Compound  Space group  Theory  Remark  Predicted E$_g$ [eV]
Ir1 Pd1 Si1  P4/nmm, tetragonal  ML-HSE06  -  0.00
Mg3 Po1 S4  P$\bar{4}$3m, cubic  ML-HSE06  -  1.39
Ag7 Ba8 La8 Li1 Te24  P$\bar{1}$, triclinic  ML-DD-r²SCANH with spin-orbit coupling  -  1.68
Ag2RuSeS2  Cmc21  ML-HSE06+D3  -  0.80
Ca3 F10 Fe1 Ra1  R$\bar{3}$m, rhombohedral  ML-HSE06  -  4.25
H$_{18}$C$_{14}$IN$_4$F$_5$  P$\bar{1}$, triclinic  ML-HSE06  -  4.04
Cl6 Ir1 Yb1  P4/mbm, tetragonal  ML-HSE06  -  1.49
Si4Ge3Pb2S6O12  P2/c  ML-G0W0 with spin-orbit coupling  -  4.25
C$_{18}$H$_{13}$BrTe  P$\bar{1}$, triclinic  ML-HSE06  -  3.21
Al2 Ca3 Pb1 S7  P1, triclinic  ML-HSE06  -  3.60
Bi2 Br1 La1 O4  P4/mmm, tetragonal  ML-DD-RSH-CAM with spin-orbit coupling  -  2.57
Ge4 O10 Zr1  C2/m, monoclinic  ML-G0W0 with spin-orbit coupling  -  5.28
NdTeO4  Cc  ML-HSE06+D3  4f levels left out  3.97
Ag1 Br16 Cd4 K6 Na1  P2$_1$/c, monoclinic  ML-HSE06  -  3.41
Bi2 Ca5 O2  Ima2, orthorhombic  ML-DD-r²SCANH with spin-orbit coupling  -  1.61
N13 O3 W9  Cm, monoclinic  ML-HSE06  -  0.00
Cr3 Ga1 Hf1 N1  P$\bar{3}$m1, trigonal  ML-HSE06  -  0.00
Br22 Hg3 Mn2 Na3 U3  P1, triclinic  ML-HSE06  -  2.02
C$_{14}$H$_{13}$IN$_2$HfS  P$\bar{1}$, triclinic  ML-HSE06  -  3.04
As28 In33 S7  R3, rhombohedral  ML-HSE06  -  0.00
Ge1 Se3 Tl1  P$\bar{1}$, triclinic  ML-HSE06  -  1.74
H6 Na4 Ni1  P2, monoclinic  ML-HSE06  -  2.26
Tl3Sc2SbTe6  C2/m  ML-HSE06  -  0.58
Co2Ti3Se8  C2/m  ML-HSE06  -  0.18
Au3 Bi2 K2 Rb1  P$\bar{1}$, triclinic  ML-HSE06  -  1.17
Cl5 Cs3 Li2  Imm2, orthorhombic  ML-HSE06  -  6.29
Ca1 Li3 N4 O12 Y12  Im$\bar{3}$m, cubic  ML-HSE06  -  0.00
Ag3 Al1 As4 Au3 Ca7  R3m, rhombohedral  ML-HSE06  -  0.00
Ca1 Ge7 N10  Pc, monoclinic  ML-HSE06  -  3.69
O1 Sr4 Te3  P2/c, monoclinic  ML-HSE06  -  2.67
F5 K1 Zr1  P$\bar{1}$, triclinic  ML-HSE06  -  8.32
Al7 Ge8 Sn15 Tc1 Te1  P1, triclinic  ML-HSE06  -  0.55